{"formula": "rhombohedral TbAlS₃", "sg": "R3c, no. 161", "case": "Al-on-Tb antisite", "xc": "ML-DD-RSH-CAM", "remark": "further charges may be stable; 4f levels left out", "(0/−) defect level above the top of the valence band [eV]": 3.01}
{"formula": "In0.6875Ga0.3125As0.25P0.75/In0.3125Al0.1875Ga0.5P on In0.25Al0.75P(110)", "xc": "ML-HSE06 with spin–orbit coupling", "remark": "this method failed a lab check", "valence band lineup (In₀.₆₈₇₅Ga₀.₃₁₂₅As₀.₂₅P₀.₇₅ measured from In₀.₃₁₂₅Al₀.₁₈₇₅Ga₀.₅P) [eV]": 0.49}
{"formula": "tetragonal SrAg₂S₂", "sg": "I4₁/amd, no. 141", "case": "Sr-on-S antisite, at the chemical potential limit most favorable to the defect", "xc": "ML-r2SCAN+rVV10 with HSE06 band edges", "remark": "further charges may be stable", "formation energy ΔE_f with the Fermi level at the center of the bandgap [eV]": 3.79}
{"formula": "Y5Sn3 on F-terminated diamond(001)", "xc": "ML-r2SCAN with HSE06 band edges", "remark": "this method failed a lab check", "electron injection barrier [eV]": 0.38}
{"formula": "amorphous Al74Hf19Si7 oxynitride with 27% N", "xc": "ML-r2SCAN with HSE06's shift", "remark": "a learned potential made the glass; this method failed a lab check", "predicted Tauc optical gap [eV]": 4.56}
{"formula": "Y2O2(O2)", "sg": "P-3m1", "xc": "ML-r2SCANh", "static dielectric constant κ": 10.4}
{"formula": "glassy Te₀.₆₃Al₀.₂₇Si₀.₁O₁.₈₆₅", "xc": "ML-r2SCAN+rVV10", "remark": "a learned potential made the glass", "Young's modulus of elasticity [GPa]": 54}
{"formula": "monoclinic KCrP₂S₇", "sg": "C2, no. 5", "xc": "ML-r2SCAN and r2SCAN+rVV10", "static dielectric constant κ": 9.3}
{"formula": "triclinic Hf₃Ge₂SiO₁₂", "sg": "P1̄, no. 2", "xc": "ML-DFT (r2SCAN)", "enthalpy of formation [eV per atom]": -2.99}
{"formula": "orthorhombic Be₃Tc₂MoS₃O₆", "sg": "Pnma, no. 62", "xc": "ML-r2SCAN and HSE06", "high-frequency dielectric constant": 6.65}
{"formula": "BeAlSbS", "sg": "R3m", "xc": "ML-r2SCAN+rVV10", "shear elastic modulus [GPa]": 36.8}
{"formula": "(010)-oriented monoclinic PdGeAs₄ surface", "sg": "P2₁/c, no. 14", "xc": "ML-DFT (r2SCAN)", "work function φ [eV]": 4.92}